Calculated results with some random noise added

approximate r2SCAN predicts that Ti_Al bound to a nearest-neighbour Al vacancy, q = -2 in AlAs in F-43m (zinc-blende) has an activation energy for migration (in all three dimensions) of 1.97 eV.

approximate r2SCAN gives Ge_i [0] in C in Fd-3m (diamond-cubic, unpaired electrons: 2) (remark: If the spin changes on the way, to 0 unpaired electrons, the barrier in r2SCAN could be as low as 7.22 eV, or lower if opposite spins part; If the spin changes on the way, to 0 unpaired electrons, the barrier in HSE06 could be as low as 7.20 eV, or lower if opposite spins part) a rate-limiting migration barrier (in all three dimensions) of 8.11 eV.

approximate HSE06 predicts that H interstitial in charge state +1 in fluorite CaF2 has a migration barrier (in all three dimensions) of 0.84 eV.

approximate r2SCAN predicts that C_int [+4] in HfO2 in P21/c (monoclinic) has an energy barrier for diffusion (excluding formation) (along [0 0 1]) of 1.14 eV.

approximate r2SCAN gives interstitial Mg diffusion in GaN in P63mc (wurtzite, charge +2) an activation energy for migration (in all three dimensions) of 2.53 eV.

approximate r2SCAN predicts that C atom at an interstitial site with charge 0 in InP (zinc-blende, unpaired electrons: 2) (remark: If the spin changes on the way, to 0 unpaired electrons, the barrier in r2SCAN could be as low as 1.05 eV; If the spin changes on the way, to 0 unpaired electrons, the barrier in HSE06 could be as low as 1.12 eV) has a migration barrier (in all three dimensions) of 1.8 eV.

approximate r2SCAN predicts that diffusing H interstitials with charge -1 in hafnon, HfSiO4 has a migration enthalpy (in all three dimensions) of 0.5 eV.

approximate r2SCAN gives the Pd_Co–V_Co complex in fluorite-type CoSi2 a long-range migration barrier (in all three dimensions) of 2.7 eV.

approximate r2SCAN predicts that Zr in interstitial configuration in the +2 charge state in Y2O3 in Ia-3 (bixbyite) (remark: If the spin changes on the way, to 2 unpaired electrons, the barrier in r2SCAN could be as low as 2.01 eV; If the spin changes on the way, to 2 unpaired electrons, the barrier in HSE06 could be as low as 1.94 eV) has a rate-limiting migration barrier (in all three dimensions) of 1.85 eV.

approximate r2SCAN predicts that interstitial Ar atoms [0] in monoclinic ZrO2 has an activation energy for migration (within the (1 0 0) plane) of 2.91 eV.

approximate HSE06 gives vacancy-mediated Cl_Se (V_Se partner) with charge +1 in WSe2 in P63/mmc (bulk 2H) an activation energy for migration (within the (0 0 1) plane) of 2.9 eV.

approximate r2SCAN predicts that the +2 state of the interstitial Cu atom in rhombohedral LaAlO3 (unpaired electrons: 1) has a migration barrier (in all three dimensions) of 2.19 eV.

approximate r2SCAN predicts that S_i [0] in SiO2 (α-quartz) has a hopping barrier for long-range diffusion (along [0 0 1]) of 0.86 eV.

approximate r2SCAN predicts that interstitial Co atoms, q = 0 in orthorhombic Si2N2O (unpaired electrons: 1) has a long-range migration barrier (along [0 0 1]) of 0.04 eV.

approximate HSE06 predicts that interstitial Ag, q = +1 in hexagonal La2O3 has a migration barrier (within the (0 0 1) plane) of 0.63 eV.